# Predictions of a model fitted to DFT

ML-r2SCAN+rVV10 run on Na(110)–BeO(11−20) interface (remark: this method failed a lab check) finished: W_sep = 0.29 J m-2
ML-r2SCAN+rVV10 run on CuAu(101)–MoSi-terminated Mo3Si(001) interface (remark: this method failed a lab check) finished: W_sep = 3.11 J m-2
ML-r2SCAN+rVV10 run on V(110)–Si-terminated La2SiO5(010) interface (remark: this method failed a lab check) finished: W_sep = 1.68 J m-2
ML-r2SCAN+rVV10 run on La(001) on ZnF2(100) (rutile structure) (remark: this method failed a lab check) finished: W_sep = 2.63 J m-2
ML-r2SCAN+rVV10 run on CuZn(110)–MgTiO3(0001) interface (remark: this method failed a lab check) finished: W_sep = 0.80 J m-2
ML-r2SCAN+rVV10 run on In(101) on NaTaO3(120) (orthorhombic perovskite structure) (remark: this method failed a lab check) finished: W_sep = 0.38 J m-2
ML-r2SCAN+rVV10 run on Ni(111)–YAlO3(010) interface (remark: this method failed a lab check) finished: W_sep = 2.14 J m-2
ML-r2SCAN+rVV10 run on Cu(001)–MoSi-terminated Mo5Si3(110) interface (remark: this method failed a lab check) finished: W_sep = 3.66 J m-2
ML-r2SCAN+rVV10 run on Os(0001)–SrF2(111) interface (remark: this method failed a lab check) finished: W_sep = 0.55 J m-2
ML-r2SCAN+rVV10 run on Rh(001)–HfC(001) interface (remark: this method failed a lab check) finished: W_sep = 3.80 J m-2
ML-r2SCAN+rVV10 run on In(101)–Mg-terminated KMgF3(001) interface (remark: this method failed a lab check) finished: W_sep = 0.33 J m-2
ML-r2SCAN+rVV10 run on Cu3Au(111)–baddeleyite-structured ZrO2(111) interface (remark: this method failed a lab check) finished: W_sep = 0.88 J m-2
ML-r2SCAN+rVV10 run on Rh(111) on NiGe(111) (MnP structure) (remark: this method failed a lab check) finished: W_sep = 3.67 J m-2
ML-r2SCAN+rVV10 run on Pd(111)–HfSiO4(100) interface (remark: this method failed a lab check) finished: W_sep = 1.01 J m-2
ML-r2SCAN+rVV10 run on Co(0001)–Nb-terminated NbB2(0001) interface (remark: this method failed a lab check) finished: W_sep = 5.20 J m-2
ML-r2SCAN+rVV10 run on Rh(001)–Mo2C(111) interface (remark: this method failed a lab check) finished: W_sep = 4.59 J m-2